Throughout this document, values are a machine-learned model's estimates of what the named functional would produce, not calculations or measurements. Some random noise has been added.

Result for Zn on a host lattice site where Zr5Ge3 (Mn5Si3 type) meets SiGe(110) (remark: an idealized interface), ML-predicted r2SCAN level, interface segregation energy: about -1.54 eV.
We consider an interface holding H at an areal density of 9.1 nm^-2 between Pd(111) and rock salt-type TiN(110) (remark: not checked against measurements), for which the ML-predicted r2SCAN impurity-modified work of separation is 2.07 J/m2.
The ML-predicted HSE06 functional places the neutral complex binding energy for Si substituting for Ge with Bi at a site normally held by Ge as its nearest neighbour in germanium at about 0.17 eV.
In this work, the solute segregation energy (energy with the dopant at its preferred interface site less that with it in the semiconductor) for a substitutional P atom located at the Si(110)/WB boundary (remark: an idealized interface) at the ML-predicted r2SCAN level is -1.0 eV.
The ML-predicted r2SCAN+rVV10 relaxed work of separation (cost per unit area of detaching the film, with the impurity on the more favourable face) for Ag(111) in contact with Zr-ended aluminium diboride-type ZrB2(0001) across an interface containing an amount of S equivalent to 0.56 ML (remark: this method has passed no lab check, and failed one on pairs that react) is about 0.9 J/m2.
We report the ML-predicted r2SCAN+rVV10 work of separation (relaxed, with the impurity staying on whichever surface gives the lower energy) for a film of W(110) on fluorite-type CaF2(111) with N impurities at 3.9e14 cm⁻² at the interface (remark: this method failed a lab check: a work of adhesion's change between two substrates) as 0.6 J/m².
We report the ML-predicted r2SCAN+rVV10 work of separation after relaxation for Ru(0001) on rock salt-type MgO(110) with 5.6e14 N atoms per square centimetre trapped beneath the film (remark: this method failed a lab check: a work of adhesion's change between two substrates) as 2.0 J/m².
The defect-defect binding energy that ML-predicted HSE06 assigns to Al on a host lattice site as a nearest neighbour of Mo at an interstitial site in Si (Fd-3m) (remark: all defects neutral) is 1.71 eV.
In the ML-predicted HSE06 description of a defect pair in SrTiO3 with an interstitial Mn atom next to an interstitial Cr atom, the pair stabilization energy (energy saved by combining two neutral defects into a neutral complex) is 2.3 eV.
When Se at a site normally held by Ge in the first coordination shell of Fe substituting for Ge in SiGe (F-43m) is treated with ML-predicted HSE06, the pair binding energy (energy of the isolated neutral defects minus that of the neutral pair) is 1.6 eV.
Density functional theory with ML-predicted HSE06 puts the binding energy (cost of moving the two defects far apart, all species neutral) for H occupying one O site in the first coordination shell of substitutional F on the O site in θ-Al2O3 at 2.07 eV.
Result for an interstitial Ni atom and an interstitial Ru atom on neighbouring sites in InP, ML-predicted HSE06 level, neutral-state binding energy: 1.2 eV.
The ML-predicted r2SCAN+rVV10 data give the interfacial work of separation (both surfaces relaxed, impurity retained by the one that binds it more strongly) for wurtzite-type BeO(11-20) coated with Os(0001), with 12.3 atoms/nm² of O at the boundary (remark: this method failed a lab check: a work of adhesion's change between two substrates) as 0.38 J/m².
For the trap binding energy (last interstitial only, all species neutral, positive if trapped) for the Cr interstitial bound to the vacancy-dopant cluster Se4V in Ge, the ML-predicted HSE06 value is 1.6 eV.
The pair stabilization energy (energy saved by combining two neutral defects into a neutral complex) for the first-neighbour pair formed by the Zn_C substitutional defect and a substitutional B atom in diamond, according to ML-predicted HSE06, is 1.61 eV.
Estimated segregation energy (minimum dopant energy over interface sites minus its energy within the semiconductor) for interstitial Cl where Co meets Si(001) (remark: an idealized interface) (ML-predicted r2SCAN): -3.0 eV.
Note on a pair of adjacent defects in LaAlO3 (R-3c) comprising a single H atom replacing O and a single F interstitial: pair binding energy (neutral charge states, negative if unbound) with ML-predicted HSE06 is 2.6 eV.
